# A fitted model's guesses for possibly hypothetical materials

Within ML-r2SCAN meta-GGA, Mn2O9W2 (#59) is found to have a clamped-ion dielectric permittivity ε(∞) of 5.82.
scheelite gadolinium orthoarsenate was studied in ML-HSE06 hybrid DFT, where its clamped-ion dielectric permittivity ε(∞) equals 3.62.